A fitted model's guesses for known or invented materials (not calculations).

[ML-r2SCAN+rVV10] YGe (001) (Cmcm) on a HfIr3 (111) (Pm-3m) substrate (remark: this method failed a lab check): ideal work of separation = 3.39 J m-2
[ML-r2SCAN+rVV10] ScSe (100) (Fm-3m) on a BeTe (110) (F-43m) substrate, coincidence cell 2 (remark: this method failed a lab check): ideal work of separation = 0.47 J m-2